Values estimated by a neural network for real and hypothetical materials.

We ran ML-r2SCAN on SrMo2O7 in C2/c, #15 and found that its r2SCAN electronic dielectric constant is 3.0.
We ran ML-r2SCAN on Ce3CuZrS7 in P63 and found that its shear modulus is 32 GPa.
We ran ML-HSE06 + spin-orbit coupling on Ga0.8125In0.1875N/Ga0.9375In0.0625N on a (0001) In0.125Ga0.875N substrate (remark: this method failed a lab check) and found that its band offset CBM(In0.0625Ga0.9375N) − CBM(In0.1875Ga0.8125N) is 0.3 eV.
When RaSn2F6·H2O in P-1, #2 is calculated with ML-r2SCAN, the r2SCAN electronic dielectric constant is 2.8.
We ran ML-HSE06 + spin-orbit coupling on Cd0.4375Zn0.5625Se/In0.5625Al0.3125Ga0.125As on a (001) InP substrate (remark: this method failed a lab check) and found that its band offset CBM(In0.5625Al0.3125Ga0.125As) − CBM(Zn0.5625Cd0.4375Se) is 0.0 eV.
When Li2S(110) [Fm-3m]/PbTiO3(100) [P4mm] is calculated with ML-r²SCAN+rVV10 (remark: this method failed a lab check), the work per unit area to separate the interface into two free surfaces is 1.1 J/m².
When LaOs2 on SiGe(001) is calculated with ML-r²SCAN with HSE06 band edges (remark: this method failed a lab check), the Schottky barrier Φ_n is 0.5 eV.
When amorphous Al54Y24Si22 oxide is calculated with ML-r2SCAN (remark: a learned potential made the glass), the estimated bandgap energy with band tails included is 4.4 eV.
When β-Ga1.75Al0.25O3/β-Ga2O3 on a (−201) β-Al1.5In0.5O3 substrate is calculated with an ML model of a dielectric-dependent hybrid + spin-orbit coupling (remark: this method failed a lab check), the band offset VBM(β-Al0.25Ga1.75O3) − VBM(β-Ga2O3) is 0.0 eV.
We ran ML-HSE06 on a learned potential's paths on migration of the Al interstitial in ScAlN2 in P3m1, #156 (ion charge: 3, path: the easiest) and found that its activation energy for migration is 1.2 eV.
We ran ML-r²SCAN+rVV10 on SrS(100) [Fm-3m]/ScNiBi(110) [F-43m] (remark: this method failed a lab check) and found that its work per unit area to separate the interface into two free surfaces is 0.8 J/m².
We ran ML-r²SCAN+rVV10 with HSE06 band edges on Rh(111) deposited on ZnTiO3(10−14) and found that its Schottky barrier Φ_n is 1.8 eV.
When a Pt3Ga/F-terminated diamond(110) stack is calculated with ML-r2SCAN, the specific interfacial energy is -3.3 J/m².
When YAlO3(001) [Pnma] on BaMg2P2(0001) [P-3m1], lattice match 3 is calculated with ML-r²SCAN+rVV10 with HSE06 band edges, the band offset VBM(YAlO3) − VBM(BaMg2P2) is -3.1 eV.
When amorphous Co33H67 at 1.882 g/cm³ is calculated with ML-r²SCAN+rVV10 (remark: a learned potential made the glass), the formation energy E_f is 0.1 eV/atom.
When AcV4CdCo2Sn in P63/mmc, #194 is calculated with ML-r2SCAN, the compression modulus is 95 GPa.